Compound & Theory & Remark & Work of separation [J/m^2] \\
\hline
tetragonal Bi2O2Se (103) on half-Heusler HoNiSb (110) & ML-r2SCAN+rVV10 & this method failed a lab check & 1.62 \\
hexagonal PtSn (10-10) on tetragonal CuInS2 (110), lattice match 2 & ML-r2SCAN+rVV10 & this method failed a lab check & 0.96 \\
orthorhombic AlGaN2 (010) [wurtzite (10-10)] on rhombohedral BiAlO3 (11-20) & ML-r2SCAN+rVV10 & this method failed a lab check & 2.33 \\
P4/nmm TaMoN(001) on I41/amd TiO2(101) & ML-r2SCAN+rVV10 & this method failed a lab check & 1.42 \\
Fm-3m BaF2(111) on R-3m RbErS2(0001) & ML-r2SCAN+rVV10 & this method failed a lab check & 0.21 \\
defect chalcopyrite ZnAl2Se4 (001) on tetragonal CoPt (101) & ML-r2SCAN+rVV10 & this method failed a lab check & 1.68 \\
fcc Pt (111) on hexagonal Ta2AlC (0001) & ML-r2SCAN+rVV10 & this method failed a lab check & 6.34 \\
cubic ZnFe2O4 (100) on hexagonal TiSe (10-10) & ML-r2SCAN+rVV10 & this method failed a lab check & 2.36 \\
Ia-3 Lu2O3(100) on Ia-3 AgSbF6(100) & ML-r2SCAN+rVV10 & this method failed a lab check & 1.78 \\
orthorhombic Sr3As4 (110) on hexagonal CdSe (10-10) & ML-r2SCAN+rVV10 & this method failed a lab check & 0.76 \\
tetragonal MgF2 (101) on cubic BaSiO3 (100) & ML-r2SCAN+rVV10 & this method failed a lab check & 1.15 \\
Fm-3m NaI(100) on Fm-3m Cu(111), fit 3 & ML-r2SCAN+rVV10 & this method failed a lab check & 0.71 \\
orthorhombic Ca2SiO4 (010) on cubic SrTiO3 (110) & ML-r2SCAN+rVV10 & this method failed a lab check & 1.47 \\
cubic Mo3Si (100) on rhombohedral CaGa2As2 (11-20) & ML-r2SCAN+rVV10 & this method failed a lab check & 2.39 \\
trigonal SiTe2 (0001) on rhombohedral BaSnF6 (01-12), lattice match 2 & ML-r2SCAN+rVV10 & this method failed a lab check & 0.18 \\
Pm-3m SrTiO3(100) on Fm-3m GeTe(111) & ML-r2SCAN+rVV10 & this method failed a lab check & 0.60 \\
cubic CsHgF3 (110) on tetragonal AlGaAs2 (100) [zincblende (110)] & ML-r2SCAN+rVV10 & this method failed a lab check & 1.93 \\
antifluorite Ir2P (100) on kesterite Cu2ZnSnS4 (001) & ML-r2SCAN+rVV10 & this method failed a lab check & 2.94 \\
I41/a BaMoO4(001) on R3m GeTe(11-20) & ML-r2SCAN+rVV10 & this method failed a lab check & 0.35 \\
cubic GaN (100) on aragonite-type LaBO3 (100) & ML-r2SCAN+rVV10 & this method failed a lab check & 2.39 \\
cubic YZn (100) on cubic ScN (100) & ML-r2SCAN+rVV10 & this method failed a lab check & 1.73 \\
tetragonal Mn2Au (110) on cubic Sn (100) & ML-r2SCAN+rVV10 & this method failed a lab check & 1.87 \\
trigonal SrSb2O6 (11-20) on rutile RuO2 (110), lattice match 3 & ML-r2SCAN+rVV10 & this method failed a lab check & 1.45 \\
P42/mnm RuO2(110) on I-43d Bi4Ge3O12(100) & ML-r2SCAN+rVV10 & this method failed a lab check & 1.09 \\
hexagonal Ti (0001) on SiO2 (101) [I-42d] & ML-r2SCAN+rVV10 & this method failed a lab check & 3.25 \\
tetragonal CuGaTe2 (110) on monoclinic LuNbO4 (110) & ML-r2SCAN+rVV10 & this method failed a lab check & 0.57 \\
monoclinic SrSiO3 (10-1) on tetragonal PbF4 (001), lattice match 2 & ML-r2SCAN+rVV10 & this method failed a lab check & 0.84 \\
body-centered tetragonal In (001) on cubic NiAl (110) & ML-r2SCAN+rVV10 & this method failed a lab check & 1.72 \\
Pa-3 PtAs2(100) on Ibam SiS2(010) & ML-r2SCAN+rVV10 & this method failed a lab check & 0.21 \\
rhombohedral ZrCl2 (0001) on rhombohedral Th3N4 (01-15) & ML-r2SCAN+rVV10 & this method failed a lab check & 0.38 \\
Pnma Ca2Si(001) on Fm-3m HfO2(111) & ML-r2SCAN+rVV10 & this method failed a lab check & 0.93 \\
cubic KMgF3 (100) on tetragonal Ni2B (211) & ML-r2SCAN+rVV10 & this method failed a lab check & 0.78 \\